compound & space group & system & theory & remark & result \\
\hline
Sr-Mg-Cd compound SrMg2Cd3 & P6/mmm & (11-21) slab & ML-r2SCAN meta-GGA & - & specific surface energy 0.7 J m-2 \\
P4/mmm TiAlN2(001) [rock salt (100)] on P-3m1 HfTe2(0001) & - & - & ML-r2SCAN+rVV10 & this method failed a lab check & W_sep 1.1 J m-2 \\
Li2NpF6 & P42/mnm & - & ML-r2SCAN meta-GGA & - & valence-band hole effective mass 47 m_e \\
Mn & Im-3m & dilute-limit Co incorporation & ML-r2SCAN meta-GGA & - & E_sol relative to the pure solute element -0.2 eV \\
Ca6HfMg7Ti5Fe4 & P4/mmm & - & ML-r2SCAN meta-GGA & - & plasma frequency 2.6 eV \\
bcc Ta & - & dilute-limit Cu incorporation & ML-r2SCAN meta-GGA & - & E_sol relative to the pure solute element 0.7 eV \\
Ra2BiSbO6 & R-3 & Bi on Ra's site & ML-r2SCAN with HSE06 band edges & further charges may be stable & (0/1+) CTL above the VBM 2.0 eV \\
C11H10ClLuO3 & P21 & - & ML-r2SCAN+rVV10 & - & conduction-band effective mass 6 m_e \\
amorphous Cu38Si53O9 at 2.909 g/cm³ & - & - & ML-r2SCAN+rVV10 & a learned potential made the glass & formation energy 0.0 eV per atom \\
Cu2CdSiSe4 & I-42m & - & ML-HSEsol & - & static dielectric constant ε_0 10 \\
VNi3 on top of Si (111), with W segregated at the interface & - & - & ML-r2SCAN with HSE06 band edges & this method failed a lab check & E_c − E_F at the interface 0.6 eV \\
Sb in Ta at 600 K & - & - & ML-r2SCAN meta-GGA & - & free energy of solute segregation to grain boundaries -0.7 eV \\
Ir3Zn on top of a-Al2O3, with 4.5 O/nm² at the interface & - & - & ML-r2SCAN meta-GGA & a learned potential made the glass & unrelaxed work of adhesion 2.1 J m-2 \\
SrRe8O14 (strontium rhenium oxide) & Pbam & neutral vacancy on the Sr sublattice, Sr-rich chemical potentials & ML-r2SCAN meta-GGA & - & ΔE_f 6.4 eV \\
Ca2Zn2Sb2O & P63/mmc & (11-20) slab, from the bulk band edges & ML-r2SCAN meta-GGA & - & E_vac − E_VBM 3.9 eV \\
Pb5ZrHf4O15 (lead zirconium hafnium oxide) & Cmm2 & Cu substitutional on Hf & ML-HSE06 hybrid DFT & further charges may be stable & (0/1+) CTL above the VBM 0.0 eV \\
C18H16O4S2 & P-1 & (100) slab & an ML model of the study of adsorption in HSE06+D4 (starting from r2SCAN's structures) & - & ΔE_ads(CO) at the HSE06-D4 level -0.2 eV \\
Li8NpTl6Ge2O13 & P-3 & - & ML-r2SCAN meta-GGA & - & static dielectric constant ε_0 18 \\
Li7N2Br & Cmmm & - & ML-r2SCAN meta-GGA & - & conduction-band effective mass 0.4 m_e \\
Y on top of 4H-SiC (000-1) & - & - & ML-r2SCAN meta-GGA & - & interface energy E_int 0.7 J m-2 \\
hexagonal SrAl2O4 & P6322 & (30-34) slab & ML-r2SCAN+rVV10 & - & specific surface energy 1.6 J m-2 \\
Lu3Si2S3NO7 & I41/amd & S on Si's site, in the growth that favours it most & ML-r2SCAN with HSE06 band edges & further charges may be stable & E_form (E_F at midgap) 4.4 eV \\
K0.5Ag0.5NbO3/CaZr0.75Ti0.25O3 on LaScO3(001) & - & - & an ML model of a dielectric-dependent hybrid with spin–orbit coupling & this method failed a lab check & CBO (CaZr0.75Ti0.25O3 relative to K0.5Ag0.5NbO3) 1.5 eV \\
In17Al15O48 (indium aluminum oxide) & Cmc21 & - & ML-HSE06 hybrid DFT & - & predicted electronic band gap 3.7 eV \\